Approximate values from a learned model for real and hypothetical materials (not calculations).

Ti5In2C3 in R-3m; ML-r2SCAN; transverse speed of sound: 4.4 km/s
AgInSiTe4 in I-4; ML-r²SCAN+rVV10; estimated dE_g^dir/d ln V: 1.0 eV
Ca3Mg2O5 in P-3; ML-r2SCAN; average volume per atom: 12 Å^3/atom
Ce10Mg3P3 in P-62m; ML-r2SCAN; energy width ΔE of the hyperbolic window: 0.00 eV